Properties predicted by machine learning for known or invented materials.

Calculations on amorphous Ga43Sb3Te54 with ML-r2SCAN+rVV10 (remark: a learned potential made the glass) yield a formation energy of -0.27 eV/atom.
Calculations on orthorhombic ClO4PU in Cmcm, no. 63 with ML-r2SCAN+U (remark: without LO-TO splitting) yield a top optical phonon of 1144 cm⁻¹.
Calculations on amorphous ZrScS (atomic ratio Zr:Sc:S = 49:22:29) with ML-r2SCAN+rVV10 (remark: a learned potential made the glass) yield a Young's modulus of 98 GPa.
Calculations on In0.5Al0.5As/Al0.625Ga0.375Sb on InAs(110) with ML-HSE06 with spin–orbit coupling (remark: this method failed a lab check) yield a hole barrier from the first layer into the second of -0.57 eV.